Surrogate-model predictions

We ran estimated r2SCAN+rVV10 on a CsCl-type YAg(100)/hexagonal Dy(0001) junction and found that its work per unit area to separate the interface into two free surfaces is 2.31 J m⁻².